Within ML-DFT (r2SCAN), CoRh3Al10 in P63/mmc is found to have a ratio of absorption cross-section to particle volume for a small sphere suspended in water at wavelengths of 400 to 700 nm of 11.5 μm²/μm³.